Rough figures, taken from calculations and perturbed at random.

Approximate DFT-r2SCAN puts the energy of an interstitial in Si away from the interface, relative to the main interface site for interstitial F at the Si0.5Ge0.5/Si(001) interface (1.69×10¹⁴/cm²) (remark: the alloy is an ordered stand-in) at about 0.06 eV.
[approximate DFT-HSE06] The Eb (neutral defects, energy cost of separating the pair) for a substitutional Fe impurity at the Ga site complexed with a substitutional Sc impurity at the Ga site in wurtzite GaN is 0.37 eV.
Approximate DFT-r2SCAN predicts the energy of segregation to the interface from within Si0.5Ge0.5 for In incorporated on Ge or Si sites at the boundary between the Si0.5Ge0.5 layer and the underlying Si(001) (1.69×10¹⁴/cm²) (remark: the alloy is an ordered stand-in) to be about 0.1 eV.
Here the impurity-vacancy binding energy (positive for attraction) for Nb-vacancy-assisted migration of Nb-site Ta in bcc Nb is given by approximate DFT-r2SCAN as about 0.0 eV.
In the approximate r²SCAN+rVV10 with HSE06 band edges description of monolayer LaOCl stacked on monolayer ZrS3, the CBO (LaOCl relative to ZrS3) is about 2.59 eV.
When a substitutional F impurity at the O site complexed with interstitial H in alpha-Al2O3 (R-3c, No. 167) is treated with approximate DFT-HSE06, the metastable (-/2-) level's depth below the conduction band minimum is about 1.1 eV.
Approximate r²SCAN+rVV10 predicts the work per unit area to separate the interface into two free surfaces for KNdS2(10-14)/ZnSnAs2(110) to be about 0.3 J/m^2.
The energy of segregation to the interface from within GaN for Mg substituting for Al or Ga at the Al0.25Ga0.75N/GaN(0001) interface (2.85×10¹⁴/cm²), according to approximate DFT-r2SCAN, is about 0.0 eV.
The value we adopt for the approximate DFT-HSE06 max. ETS over solute jumps of Si-vacancy-assisted migration of Si-site As in 4H-SiC (q = -2, unpaired electrons: 1) is about 2.17 eV.
In approximate DFT-HSE06, the Eb (neutral defects, energy cost of separating the pair) associated with substitutional P complexed with substitutional Sb in Ge-I is 0.5 eV.
The approximate DFT-HSE06 result for the (3+/2+) level's depth below the conduction band minimum of a substitutional As impurity at the N site in wurtzite AlN (P63mc, No. 186) (remark: As_N can rearrange into a lower defect) is about 5.5 eV.
The approximate PBE0 functional places the Eb (Sn(Hf)^{2-} + Li(i)^{+} ⇌ (Sn(Hf)–Li(i))^{-}, energy cost of separating the pair) for a substitutional Sn impurity at the Hf site complexed with interstitial Li in monoclinic HfO2 (P21/c, No. 14) at about 0.5 eV.
Entry for the P-doped a-Ti0.50(Si,Ge)0.50/Si0.5Ge0.5 interface (sample 16, dopant on Si site 2 in layer 1, coordination 2 Ti + 2 Ge + 1 Si): approximate r²SCAN (VASP, relaxed) change in electron barrier height (ΔΦB,n) = about -0.11 eV.
This section concerns Rh-vacancy-assisted migration of Rh-site Ga in fcc Rh, whose vacancy formation energy E_f in approximate DFT-r2SCAN is about 1.78 eV.
Note that the approximate DFT-r2SCAN partitioning energy (bulk Al0.25Ga0.75As minus bulk GaAs) for O incorporated on the As sublattice at the Al0.25Ga0.75As-on-GaAs(001) interface (1.56×10¹⁴/cm²) is -0.5 eV.
The approximate DFT-HSE06 number for the Eb (neutral defects, energy cost of separating the pair) of a substitutional Al impurity at the Ge site complexed with a substitutional As impurity at the Ge site in tetragonal GeO2 is 4.14 eV.
Note on Be on Al's site next to interstitial H in zinc-blende AlAs (F-43m) (remark: Be_Al–H_i(-2) is lower with its parts further apart): (0/2-) level relative to the valence band maximum with approximate DFT-HSE06 is 1.6 eV.
